Approximate values: calculated results with some random noise added.

In this work, the segregation energy (from the interior of Ge) for GaAs on Ge(001) with P incorporated on Ge sites at the interface (areal density 1.55 × 10¹⁴ cm⁻²) at the approximate r2SCAN meta-GGA level is -0.27 eV.
Property: binding energy (positive if they attract) (Ca_Al(0) + Li_Al(+1) → Ca_Al–Li_Al(+1)); system: a Li atom occupying an Al lattice site neighboring a Ca atom occupying an Al lattice site (Li_Al–Ca_Al) in wurtzite AlN (#186) (remark: the host may rearrange around Ca_Al–Li_Al(+1)); approximate r2SCAN meta-GGA value: 0.82 eV.
The approximate r2SCAN meta-GGA free energy of segregation to grain boundaries for Ti in Cu at 900 K is about -0.52 eV.
For a system consisting of 4H-SiC with an amorphous Zr₀.₉Er₀.₁O₁.₉₅ overlayer (remark: a learned potential made the glass; 4f levels left out), the approximate r²SCAN with hybrid band edges hole barrier is about 2.5 eV.
Result for B replacing Al, Ga or In at the interface of In₀.₅Al₀.₅P grown on (001) In₀.₅Ga₀.₅P (areal density 1.55 × 10¹⁴ cm⁻²), approximate HSE06 hybrid DFT level, partition energy (inside In0.5Al0.5P less inside In0.5Ga0.5P): -0.08 eV.
Next is titanium containing dissolved arsenic at 900 kelvin, where approximate r2SCAN meta-GGA puts the free energy of segregation to grain boundaries at -0.6 eV.
